A fitted model's guesses for known or invented materials (not first-principles results):

| Crystal | Symmetry | Case | Functional | Remark | Result |
|---|---|---|---|---|---|
| amorphous Si0.78Al0.22O0.344N1.031 | - | - | ML-r²SCAN+rVV10 | a learned potential made the glass | per-atom formation energy -1.54 eV per atom |
| amorphous Zr60Fe14Mo13Al13 | - | - | ML-r2SCAN | a learned potential made the glass | mass per unit volume 6.67 g cm⁻³ |
| SmY2TaN2O4 | Fmmm | - | ML-r2SCAN | - | m_h 0.80 m0 |
| Ba2NiZnO2Se2 | P3m1 | - | ML-r2SCAN | without LO-TO splitting | top zone-centre optical mode 589 cm-1 |
| magnesium silicon phosphide | I-42d | interstitial Si, at the chemical potential limit most favorable to the defect | ML-r²SCAN with HSE06 band edges | further charges may be stable | defect formation energy at mid-gap 3.16 eV |
| Tb3Si2S8I | C2/c | Tb vacancy | ML-r²SCAN+rVV10 with HSE06 band edges | further charges may be stable; 4f levels left out | trap level E_t − E_v (0/-) 0.89 eV |
| Li2CoGeS4(100) surface | Pc | - | ML-r2SCAN | - | VBM depth below vacuum 5.85 eV |
| La2MgRh4Ge3 | P-4m2 | (112) surface | ML-r2SCAN | - | H adsorption energy (r2SCAN) -0.78 eV |
| amorphous Zr74Hf21Si5 oxide | - | - | ML-r²SCAN+rVV10 | a learned potential made the glass | per-atom formation energy -3.65 eV per atom |
| amorphous 44.7In2O3-37.4SiO2-17.9Ga2O3 (mol%) | - | - | ML-r²SCAN+rVV10 | a learned potential made the glass | mass per unit volume 5.48 g cm⁻³ |
| Mg3Pd4Pt | Im-3m | (110) surface | ML-r2SCAN | - | surface formation energy 1.45 J m-2 |
| Eu6Mg10ScSi10C | Amm2 | - | ML-r2SCAN | - | predicted bandgap 0.00 eV |